Approximate values from a learned model for possibly hypothetical materials (not calculations):

| Compound | Symmetry | Theory | Birefringence Δn at long wavelengths |
|---|---|---|---|
| C13H20BrNO4 | P-1 | ML-r2SCAN+rVV10 shifted to the HSE06 gap | 0.180 |
| NaGaS2O8 | C2/m | ML-r2SCAN+U shifted to the HSE06 gap | 0.0256 |